Predictions of a model fitted to DFT for materials that may not exist (not simulated directly)

We ran ML-r²SCANh on CaTi(YO$_3$)$_2$ (space group R$\bar{3}$, rhombohedral) and found that its total (electronic + ionic) dielectric constant is 25.0.
When KRbMnSi$_4$O$_{10}$ (space group Pm, monoclinic) is calculated with ML-r²SCAN+U and HSE06, the total (electronic + ionic) dielectric constant is 6.04.
When CaMgSnO4 (space group Imma) is calculated with ML-r²SCAN, the total (electronic + ionic) dielectric constant is 9.3.
When Zn(PaF6)2 (space group P-1) is calculated with ML-r²SCAN and r²SCAN+rVV10, the total (electronic + ionic) dielectric constant is 7.1.